Estimates, from a fitted model

For each compound: ML-estimated stiffness coefficient C12 [GPa]; ML-estimated total thermal conductivity [W/(cm K)]; ML-estimated characteristic Debye temperature [K]
HfN0.0098C0.9722 105, 0.386, 571
Gd0.04Sc0.96I3 8.0, 0.0096, 136
MgClF 37.8, 0.059, 425
dibromine trioxide (Ia-3) 11.0, 0.0212, 188
CdHN 45.8, 0.075, 290
V0.85Fe0.15 135, 0.289, 447
PbMg0.56Ta0.44O3 85, 0.0184, 343
Hf0.19Tb0.81 30.6, 0.089, 175
potassium lutetium tetrafluoride 31.2, 0.0298, 299
cobalt(III) oxide 163, 0.172, 619
Ti1.3Co0.7 130, 0.110, 385
Zr0.97Yb0.03 66, 0.170, 271
Cl2Ge 11.9, 0.0157, 184
Fe0.67Ni0.33 109, 0.70, 384
Ag0.88Pd0.12 100, 3.22, 241
SrZn3S4 42.1, 0.0183, 315
NiRhTi 162, 0.132, 379
Nb0.18Mo0.82 158, 1.22, 427
Mo3Sb5.72Te1.28 73, 0.0383, 275
Ho2Ti2S7 49.2, 0.0093, 323
Zn2Ge 46.7, 0.214, 321
Cu0.94Ni0.06 122, 2.20, 353
GdCo 51, 0.128, 233
Ni0.75Au0.25 152, 0.77, 317